Predictions of a model fitted to DFT for materials that may not exist.

Calculations on Fe on Cu's site in Cu2FeAlO5 (Pna21) with ML-DD-RSH-CAM (remark: further charges may be stable) yield a donor level (+/0) above E_v of 2.66 eV.
With ML-HSE06+SOC, we obtain for the interface of InAs with GaP on GaAs(001) (remark: this method failed a lab check) a valence band offset (InAs relative to GaP) of 0.63 eV.
Calculations on LaTiTaO6 (P-31c, trigonal) with ML-r²SCAN yield an effective mass of electrons of 6.2 mₑ.
Calculations on the Sr vacancy in Sr3AlWN5 (C2/m, monoclinic) with ML-HSE (remark: further charges may be stable) yield an acceptor level (0/-) above E_v of 0.53 eV.
Calculations on V3Zn2Co9O23 (P63mc) with ML-r2SCAN+U yield a predicted bandgap energy of 1.67 eV.
With ML-r²SCAN, we obtain for Y5Pt2O12 (C2/m) a formation energy of -2.78 eV atom⁻¹.
With ML-HSE, we obtain for MgAlGaTe4 (P2_1/c, monoclinic) a clamped-ion dielectric permittivity ε(∞) of 6.69.
Calculations on Li24La3Hg3As13 (Pmm2) with ML-HSE yield a predicted bandgap energy of 0.98 eV.
With ML-HSE06+SOC, we obtain for the interface of AlGaSb (Al content 87.5%) with InAsP (P content 31.25%) on Ge(110) (remark: this method failed a lab check) a valence band offset (Al0.875Ga0.125Sb relative to InAs0.6875P0.3125) of 0.58 eV.
With ML-r2SCAN+rVV10, we obtain for 1L α-In2Se3 (tetrahedral In down) contacted by VTe2 an unrelaxed interfacial cleavage energy of 0.24 J m-2.
Calculations on the Se vacancy in BaAg2SnSeO3 (Pm, monoclinic) (at the defect's most favorable μ limit) with ML-r2SCAN+rVV10 with HSE06 band edges (remark: further charges may be stable) yield a formation energy with the Fermi level at midgap of 1.44 eV.
Calculations on ZrN (100) [Fm-3m]/RbLaS2 (0001) [R-3m] with ML-r2SCAN+rVV10 (remark: this method failed a lab check) yield an ideal work of separation of 0.20 J m-2.
With ML-HSE, we obtain for a substitutional Gd impurity at the Cu site in CuScO2 (P6_3/mmc, hexagonal) (remark: further charges may be stable; 4f levels left out) an acceptor level (0/-) above E_v of 2.99 eV.
Calculations on the interface of In0.125Al0.5Ga0.375Sb with In0.75Al0.25As0.5625P0.4375 on InP(001) with ML-HSE06+SOC (remark: this method failed a lab check) yield a valence band offset (In0.125Al0.5Ga0.375Sb relative to In0.75Al0.25As0.5625P0.4375) of 1.02 eV.
With ML-r²SCAN, we obtain for Ra2Mg3F10 (C2/m) (remark: without LO-TO splitting) a maximum zone-center phonon frequency (no LO-TO splitting) of 526 cm-1.
With ML-r²SCAN, we obtain for Sc2MgInC (P4/mmm, tetragonal) a bulk modulus B of 92 GPa.
Calculations on LaSeF (0001) [P6_3/mmc]/PbTe (110) [Fm-3m], coincidence cell 2 with ML-r2SCAN+rVV10 (remark: this method failed a lab check) yield an ideal work of separation of 0.55 J m-2.
Calculations on melt-quenched amorphous Si21.1Ta8.8La5.3O50.6N14.3 with ML-r²SCAN (remark: a learned potential made the glass) yield a ΔE_form of -2.58 eV atom⁻¹.
With ML-r2SCAN+rVV10 with HSE06 band edges, we obtain for the SiC (10−10) (4H type)–Re (0001) interface an electron Schottky barrier of 1.63 eV.
With ML-HSE06+D3, we obtain for MgAlAs2 (I-42d, tetragonal) a formation energy of -0.41 eV atom⁻¹.
Calculations on a substitutional Fe impurity at the Zn site in ZnV2O6 (P-1, triclinic) with ML-r2SCAN with HSE06 band edges (remark: further charges may be stable) yield an acceptor level (0/-) above E_v of 3.43 eV.
Calculations on a (101)-oriented surface of K2SiS4 (C2, monoclinic) (from the bulk band edges) with ML-HSE yield an IP of 5.37 eV.
Calculations on FrK3S2 (Pmc2_1, orthorhombic) with ML-r2SCAN+rVV10 yield a formation energy of -1.25 eV atom⁻¹.
Calculations on the interface of La0.5Bi0.5AlO3 with Sr0.5Ca0.5HfO3 on SrTiO3(001) with an ML model of a dielectric-dependent hybrid+SOC (remark: this method failed a lab check) yield a conduction band offset (Sr0.5Ca0.5HfO3 relative to La0.5Bi0.5AlO3) of 1.64 eV.